Values estimated by a neural network:

Crystal; Functional; Electron barrier [eV]
titanium nitride (001) bonded to magnesium tungstate (010) (wolframite structure); ML-r2SCAN+rVV10 with HSE06 band edges; 0.25
cobalt aluminide (110) bonded to yttrium oxide (110) (bixbyite structure); ML-r2SCAN+rVV10 with HSE06 band edges; 2.26
Rh(111) on BeAl2O4(100) (olivine structure); ML-r2SCAN+rVV10 with HSE06 band edges; 5.60
zinc (0001) bonded to lead tungstate (001) (scheelite structure); ML-r2SCAN+rVV10 with HSE06 band edges; 1.03
Cu3Au (111) bonded to lanthanum indate (001) (orthorhombic perovskite structure); ML-r2SCAN+rVV10 with HSE06 band edges; 1.77
nickel monoaluminide (110) bonded to sodium tantalate (001) (orthorhombic perovskite structure); ML-r2SCAN+rVV10 with HSE06 band edges; 0.09
Ir(001) on ScPO4(100) (zircon structure); ML-r2SCAN+rVV10 with HSE06 band edges; 2.71
tungsten (110) bonded to lead(II) oxide (001) (litharge structure); ML-r2SCAN+rVV10 with HSE06 band edges; 0.64
thallium (0001) bonded to calcium oxide (110) (rock salt structure); ML-r2SCAN+rVV10 with HSE06 band edges; 2.03
CuAu (101) bonded to yttrium tantalate (010) (M′-fergusonite structure); ML-r2SCAN+rVV10 with HSE06 band edges; 1.46
TiAl(101) on HfO2(101) (tetragonal zirconia structure); ML-r2SCAN+rVV10 with HSE06 band edges; 1.84
Ta(110) on YVO4(110) (zircon structure); ML-r2SCAN+rVV10 with HSE06 band edges; 0.36
Pt3Sn (111) bonded to Sr-terminated strontium stannate (010) (orthorhombic perovskite structure); ML-r2SCAN+rVV10 with HSE06 band edges; 0.94
palladium (001) bonded to beryllium oxide (11−20) (wurtzite structure); ML-r2SCAN+rVV10 with HSE06 band edges; 5.65
copper (001) bonded to silica (0001) (quartz structure); ML-r2SCAN+rVV10 with HSE06 band edges; 2.31
Pt(001) on MgCO3(10−14) (calcite structure); ML-r2SCAN+rVV10 with HSE06 band edges; 3.58